Estimates, from a fitted model

# ML-estimated enthalpy of formation [eV/atom]; ML-estimated Debye temperature [K]; ML-estimated atomic volume [Å³/atom]; ML-estimated elastic modulus [GPa]
CoO13S6 -1.22 284 14.8 32.0
K0.3La0.7O2 -2.53 360 15.3 97
Rh0.2Ir0.8La1.63 -0.67 157 27 53
CuSi2 0.00 475 15.5 140
AlF2 -3.18 365 13.5 52
P3PtSe14Y3 -0.86 192 26 39.6
Li9N1.01S2.99 -1.17 597 12.9 88
MnRu -0.09 420 13.4 264
LuNi4P -0.67 364 12.9 203
F12Hf3OTl2 -3.53 246 14.3 74
Y2Fe -0.03 224 25 47.9
CoGd -0.17 233 20 80
tetragonal Cu2FeGeO4 (space group I-42m, tetragonal) -1.29 355 12.0 89
trigonal Ba4O19P6 (space group P3, trigonal) -2.96 353 14.8 67
Al3Ni -0.41 530 14.6 171
Li3TeO3Cl (space group Pmn21) -1.89 307 14.6 45.0
Li2O4Ru2 -1.51 461 9.4 151
Li16.42Si0.8Ga3.2 (space group Cmcm) -0.17 371 17.0 34.5
FeRh2Sn -0.39 309 14.8 172
Tl2PtBr4 -0.73 107 33 17.8
bismuth monosulfide -0.30 165 27 45.4
CaCeO3 -3.56 452 14.6 156
PH2 0.00 248 13.6 11.5
Fe2O -0.80 356 11.0 120